{"formula": "(10-10) Ga5O6N surface", "sg": "P63mc", "xc": "ML-r²SCAN+rVV10", "ionization potential [eV]": 6.7}
{"formula": "trigonal MgCl2(0001)/monoclinic MgWO4(010) heterointerface", "xc": "ML-r²SCAN+rVV10 with HSE06 band edges", "valence offset (film less substrate) [eV]": -1.1}
{"formula": "(0001) AlS surface", "sg": "P-62c", "xc": "ML-r²SCAN+rVV10", "ionization potential [eV]": 6.2}
{"formula": "ZrPt5Pd4", "sg": "P4/mmm", "xc": "ML-r2SCAN meta-GGA", "bulk modulus [GPa]": 217}
{"formula": "Ba4Si3TiO12", "sg": "Pm", "xc": "ML-r2SCAN meta-GGA", "estimated band gap [eV]": 4.4}
{"formula": "Cs2MnAl(CN)6", "sg": "Fm-3m", "case": "(331) surface, from the bulk band edges", "xc": "ML-r²SCAN+rVV10", "ionization potential [eV]": 5.5}
{"formula": "Nd4Sc12In2Te5N3", "sg": "R3m", "xc": "ML-r2SCAN meta-GGA", "bulk modulus [GPa]": 78}
{"formula": "La2Sc2MnVCo5", "sg": "R-3", "xc": "ML-r2SCAN meta-GGA", "estimated band gap [eV]": 0.0}
{"formula": "Ba2TiCoGeO7", "sg": "P-421m", "xc": "ML-r²SCAN+U", "mean electron effective mass [electron masses]": 1.3}
{"formula": "ScV8", "sg": "I4/mmm", "xc": "ML-r2SCAN meta-GGA", "resistivity at 300 K [μΩ cm]": 92}
{"formula": "(312) KLiU2S5 surface", "sg": "I4/mcm", "xc": "ML-r2SCAN meta-GGA", "ionization potential [eV]": 4.4}
{"formula": "ordered Y6Ta0.5Nb0.5O12", "sg": "P-1", "xc": "ML-r2SCAN meta-GGA", "remark": "without LO-TO splitting", "highest zone-center phonon frequency [cm⁻¹]": 779}
{"formula": "crystalline NiN on amorphous ZrO2", "xc": "ML-r2SCAN meta-GGA", "remark": "a learned potential made the glass; this method failed a lab check", "effective work function [eV]": 4.3}
{"formula": "(10-10) InN surface", "sg": "P63mc", "xc": "ML-r2SCAN meta-GGA", "ionization potential [eV]": 5.2}
{"formula": "RhIn on ZnSe(001)", "xc": "ML-r²SCAN with HSE06 band edges", "remark": "this method failed a lab check", "electron barrier [eV]": 1.1}
{"formula": "Sr3Y2Al4Te12", "sg": "Pnma", "xc": "ML-r²SCAN+rVV10", "mean electron effective mass [electron masses]": 0.6}